Properties predicted by machine learning for known or invented materials (not calculations)

At the ML-r2SCAN level, CoRhSi2Sm (space group I-4m2, no. 119) shows a plasma frequency of 3.89 eV.

According to ML-r2SCAN, As2ScSr4 (space group P4_2/mnm, no. 136) has a plasma frequency of 1.27 eV.

At the ML-r2SCAN level, InCu15Te2S12 (space group P3m1) shows a plasma frequency of 2.11 eV.

At the ML-r2SCAN level, AsGa2La2O2Te (space group P4mm, no. 99) shows a plasma frequency of 3.36 eV.

According to ML-r2SCAN, ZrAgGaNa (space group Pmmm) has a plasma frequency of 4.21 eV.

At the ML-r2SCAN level, Ti3B6MoAu (space group F-43m) shows a plasma frequency of 3.03 eV.

According to ML-r2SCAN, CaO6RuSn (space group P-31c, no. 163) has a plasma frequency of 1.03 eV.

According to ML-r2SCAN, Ag4Au8Ca3Hf9 (space group C222_1, no. 20) has a plasma frequency of 2.29 eV.

At the ML-r2SCAN level, CaGaGe (space group F-43m) shows a plasma frequency of 5.34 eV.

According to ML-r2SCAN, La2Ga3Al5 (space group Ibam) has a plasma frequency of 4.05 eV.

According to ML-r2SCAN, Hf4NiGeP (space group Cmcm) has a plasma frequency of 2.79 eV.

At the ML-r2SCAN level, CoSbY4 (space group P2_1/m, no. 11) shows a plasma frequency of 1.42 eV.